Machine-learning estimates, not calculations

formula	theory	separation work [J m-2]
Pm-3m BaSnO3(100) on R-3m Ge4As2Te7(0001)	estimated r2SCAN+rVV10	0.5